Within ML-r²SCAN+rVV10, the ZrSi₂ (001)/fcc Ga (110) interface (remark: this method failed a lab check) is found to have a work of separation of 1.80 J/m². Within ML-r²SCAN+rVV10, P63/mmc InSe(0001) on I-42d AgAlTe2(101) (remark: this method failed a lab check) is found to have a work of separation of 0.17 J/m². the KHoS₂ (0001)/RbHoSe₂ (101̄4) interface was studied in ML-r²SCAN+rVV10 (remark: this method failed a lab check), where its work of separation equals 0.30 J/m². Within ML-r²SCAN+rVV10, Fm-3m Ag(100) on Fm-3m VN(100) (remark: this method failed a lab check) is found to have a work of separation of 1.35 J/m². Within ML-r²SCAN+rVV10, the ZrSe₂ (0001)/KPrTe₂ (101̄4) interface (remark: this method failed a lab check) is found to have a work of separation of 0.32 J/m². the TiNiSn (110)/KNdS₂ (101̄4) interface was studied in ML-r²SCAN+rVV10 (remark: this method failed a lab check), where its work of separation equals 1.14 J/m². Within ML-r²SCAN+rVV10, the CuPN₂ (110)/BaMg₂Sb₂ (101̄1) interface (remark: this method failed a lab check) is found to have a work of separation of 1.08 J/m². Within ML-r²SCAN+rVV10, P63/mmc WS2(0001) on P-4m2 Ga2AsP(100) [zincblende (110)] (remark: this method failed a lab check) is found to have a work of separation of 0.25 J/m². the ZrW₂ (110)/Y₃Ge₄ (001) interface was studied in ML-r²SCAN+rVV10 (remark: this method failed a lab check), where its work of separation equals 3.82 J/m². P4/nmm PrOI(001) on C2/c SnNb2O6(100) was studied in ML-r²SCAN+rVV10 (remark: this method failed a lab check), where its work of separation equals 0.19 J/m². the LaCd (110)/Nb₂O₅ (001) interface was studied in ML-r²SCAN+rVV10 (remark: this method failed a lab check), where its work of separation equals 2.15 J/m². Within ML-r²SCAN+rVV10, Fm-3m Co2MnGa(100) on Fm-3m BaTe(100) (remark: this method failed a lab check) is found to have a work of separation of 1.19 J/m².